Estimates from a network trained on simulations for real and hypothetical materials (not simulated directly).

Crystal, Theory, Electron barrier [eV]
AgMg (110)/corundum-type Al2O3 (01−12), ML-r²SCAN+rVV10 with HSE06 band edges, 3.39
Au (111)/LaScO3 (001), ML-r²SCAN+rVV10 with HSE06 band edges, 3.26
Pb(001) on GeO2(101) (rutile structure), ML-r²SCAN+rVV10 with HSE06 band edges, 0.57
W (110)/YAlO3 (100), ML-r²SCAN+rVV10 with HSE06 band edges, 2.98
La (111)/La-terminated La2SiO5 (010), ML-r²SCAN+rVV10 with HSE06 band edges, 1.35
W (110)/Ta2O5 (100), ML-r²SCAN+rVV10 with HSE06 band edges, 1.14
CuAu (101)/MgAl2O4 (001), ML-r²SCAN+rVV10 with HSE06 band edges, 3.62
Al (001)/CaMoO4 (001), ML-r²SCAN+rVV10 with HSE06 band edges, 0.42
RuAl(110) on Sn-ended CaSnO3(010) (orthorhombic perovskite structure), ML-r²SCAN+rVV10 with HSE06 band edges, 1.14
Al3Sc (111)/tetragonal zirconia-type ZrO2 (001), ML-r²SCAN+rVV10 with HSE06 band edges, 0.97
Pd(001) on BiOCl(001) (matlockite structure), ML-r²SCAN+rVV10 with HSE06 band edges, 0.13
Cu (111)/BaO (001), ML-r²SCAN+rVV10 with HSE06 band edges, 1.69
Cr (110)/Li2SiO3 (100), ML-r²SCAN+rVV10 with HSE06 band edges, 2.49
Pb (111)/YAlO3 (100), ML-r²SCAN+rVV10 with HSE06 band edges, 3.14
Au (001)/Sr-terminated SrHfO3 (101), ML-r²SCAN+rVV10 with HSE06 band edges, 3.29
TiAl (101)/Li3PO4 (110), ML-r²SCAN+rVV10 with HSE06 band edges, 3.83
Mo(110) on HfGeO4(001) (scheelite structure), ML-r²SCAN+rVV10 with HSE06 band edges, 1.95
Ba (110)/LaPO4 (001), ML-r²SCAN+rVV10 with HSE06 band edges, 1.70
Os (0001)/LaAlO3 (10−14), ML-r²SCAN+rVV10 with HSE06 band edges, 1.89
Ru (0001)/SrSnO3 (001), ML-r²SCAN+rVV10 with HSE06 band edges, 0.33
Zn(0001) on YVO4(110) (zircon structure), ML-r²SCAN+rVV10 with HSE06 band edges, 0.31
Co (0001)/Zr-terminated SrZrO3 (101), ML-r²SCAN+rVV10 with HSE06 band edges, 2.15
Ga (010)/ZnO (11−20), ML-r²SCAN+rVV10 with HSE06 band edges, -0.11